Properties predicted by machine learning for materials that may not exist:

Calculations on the (110) surface plane of Se$_2$Ge [Fm$\bar{3}$m, No. 225] with ML-DFT-r2SCAN yield a work function of 5.27 eV.
Calculations on the a-SiO$_2$/a-HfO$_2$ interface with Dy–Pm oxide interlayer (cation ratio 75:25) with ML-DFT-r2SCAN (remark: a learned potential made the glass; this method failed a lab check; the HfO2 is largely crystalline) yield a threshold shift of -0.430 V.
With ML-DFT-r2SCAN, we obtain for monoclinic Rb$_2$KYF$_6$ an electronic permittivity of 1.99.
Calculations on TaMoN on SiGe(001) with ML-r²SCAN with HSE06 band edges (remark: this method failed a lab check) yield an electron barrier of 0.76 eV.
With ML-DFT-HSE06, we obtain for Sn3Bi2 [C2/c] an estimated band gap of 0.00 eV.
Calculations on MgCd$_2$Se$_3$ [R3, No. 146] with ML-DFT-r2SCAN yield an energy of formation of -0.98 eV per atom.
Calculations on the barium tritelluride (100)/cubic germanium telluride (111) interface, fit 2 with ML-r²SCAN+rVV10 with HSE06 band edges yield a valence offset (film less substrate) of -1.23 eV.
With an ML model of a dielectric-dependent hybrid+SOC, we obtain for the β-Al$_{1.25}$In$_{0.25}$Ga$_{0.5}$O$_3$/β-AlIn$_{0.5}$Ga$_{0.5}$O$_3$ heterojunction, pseudomorphic on β-Al$_{1.25}$Ga$_{0.75}$O$_3$(010) (remark: this method failed a lab check) an electron barrier from the first layer into the second of -0.83 eV.
Calculations on the aluminum phosphide/In$_{0.5}$Al$_{0.1875}$Ga$_{0.3125}$As heterojunction, pseudomorphic on Hg$_{0.5}$Zn$_{0.5}$Te(110) with ML-HSE06+SOC (remark: this method failed a lab check) yield a hole barrier from the first layer into the second of -0.41 eV.
With ML-r²SCAN+rVV10, we obtain for Pt(111) on NiGe(111) (MnP structure) (remark: this method failed a lab check) a work of separation of 3.37 J/m².
With ML-r²SCAN+U, we obtain for KGeFeHfO$_6$ [R3, No. 146] a shear modulus of 50 GPa.
Calculations on osmium deposited on a-ZrO$_2$ with ML-DFT-r2SCAN (remark: a learned potential made the glass) yield a unrelaxed work of separation of 2.27 J/m².
Calculations on the Hg$_{0.0625}$Cd$_{0.0625}$Mg$_{0.875}$S/Zn$_{0.5625}$Mg$_{0.4375}$S$_{0.25}$Se$_{0.75}$ heterojunction, pseudomorphic on GaAs(110) with ML-HSE06+SOC (remark: this method failed a lab check) yield an electron barrier from the first layer into the second of 0.09 eV.
With ML-r²SCAN+rVV10, we obtain for AlNOF$_4$ [Pbcm, No. 57] a hole mass of 6.3 m_e.
With ML-DFT-r2SCAN, we obtain for AgMgBrCl$_2$ [Pnma, No. 62] an electronic permittivity by r2SCAN of 3.52.
Calculations on HgIn$_2$Se$_2$ [Aem2, No. 39] with ML-r²SCAN+rVV10 yield a bulk modulus of 25.2 GPa.
Calculations on a film of lanthanum on AlGaSb$_2$(110) with ML-DFT-r2SCAN yield an interface energy of -2.99 J/m².
Calculations on Be$_2$LaNbO$_6$ [R$\bar{3}$, No. 148] with ML-DFT-HSE06 yield an estimated band gap of 4.99 eV.
With ML-r²SCAN+rVV10, we obtain for amorphous TaHfON (24.9 at.% Ta, 7.4 at.% Hf, 48.7 at.% O and 18.9 at.% N) (remark: a learned potential made the glass) a formation energy of -2.65 eV/atom.
With ML-r²SCAN+rVV10 with HSE06 band edges, we obtain for monolayer PbI2 on Pd(111) (remark: this method failed a lab check) an electron barrier of 0.66 eV.
With ML-DFT-r2SCAN, we obtain for the (20-21) surface of Ba3Pt7Au8 [P-62m] a work function of 4.12 eV.
With ML-DFT-r2SCAN, we obtain for Ta$_7$InPt$_3$ [P6/mmm, No. 191] a plasma frequency of 2.85 eV.
Calculations on the rhombohedral gallium oxide (0001)/platinum(II) sulfide (101) interface, fit 2 with ML-r²SCAN+rVV10 with HSE06 band edges yield a valence offset (film less substrate) of -1.95 eV.
With ML-DFT-r2SCAN, we obtain for MgTi$_6$TaN$_8$ [Fm$\bar{3}$m, No. 225] a bulk modulus of 290 GPa.
With ML-DFT-HSE06, we obtain for Ba$_7$Mn$_{16}$GeF$_{48}$ [P31m, No. 157] an estimated band gap of 4.52 eV.
Calculations on a calcium fluoride (110)/lanthanum yttrium oxide (001) junction with ML-r²SCAN+rVV10 (remark: this method failed a lab check) yield a work of separation of 1.29 J/m².
Calculations on amorphous SiAlTiON (29.3 at.% Si, 3.5 at.% Al, 2.1 at.% Ti, 59.2 at.% O and 5.9 at.% N) with an ML model of a learned potential yield a density of 2.34 g/cm³.
Calculations on the SrZr$_{0.25}$Ti$_{0.75}$O$_3$/potassium tantalate heterojunction, pseudomorphic on SrTiO$_3$(001) with an ML model of a dielectric-dependent hybrid+SOC (remark: this method failed a lab check) yield a hole barrier from the first layer into the second of 0.25 eV.
With ML-r²SCAN+rVV10 with HSE06 band edges, we obtain for the monoclinic alumina(100)/calcium orthostannate (010) interface a valence offset (film less substrate) of -0.07 eV.
Calculations on BiInSe$_3$ [R$\bar{3}$m, No. 166] with ML-DFT-r2SCAN (remark: without LO-TO splitting) yield a top optical phonon of 196 cm⁻¹.
Calculations on bilayer Pt5CrI2 with ML-r²SCAN+rVV10 (remark: this method failed a lab check) yield a work of separation of 0.400 J/m².
Calculations on amorphous HfAlON (20.3 at.% Hf, 18 at.% Al, 50 at.% O and 11.7 at.% N) with ML-r²SCAN with HSE06's shift (remark: a learned potential made the glass; this method failed a lab check) yield an estimated Tauc gap of 4.29 eV.